Estimates, from a fitted model

# ML-estimated formation enthalpy [eV per atom]; ML-estimated bulk modulus K [gigapascals]; ML-estimated total thermal conductivity [W/(m K)]
AgNaS: -0.70 44.8 0.92
TbSeBr: -2.1 27.6 1.76
Mg6PN3: -0.9 104 5.7
NdP2: -1.2 76 2.46
Co2K4O5 (P21/c): -1.5 40.0 2.44
PdLi2F4: -2.5 51 2.72
In0.95Pb0.05: -0.03 40.3 31.4
Li16.42Si3.6Ge0.4: -0.25 28.7 1.74
TaBa5N5 (C2/m): -1.0 56 1.30
CuO3: -0.17 29.9 8.4
europium triiodide (EuI3): -1.5 17.0 0.95
Mg0.94Sn0.06O: -3.0 152 10.7
NaSbTe3: -0.36 21.8 0.74
Cd2Ge: 0.01 59 12.1
C3N2: 0.41 24.4 32.9
Ca3EuCl8: -2.7 32.9 1.22